Rough figures, taken from calculations and perturbed at random

[approximate HSE06] monoclinic HfO2, Lu at a site normally held by Hf paired with Si at a site normally held by Hf at nearest-neighbour distance (remark: some electrons of Lu_Hf–Si_Hf(-3) may be the host's own; some electrons of Si_Hf(-2) may be the host's own): complex binding energy with E_F at the conduction band's bottom = -0.01 eV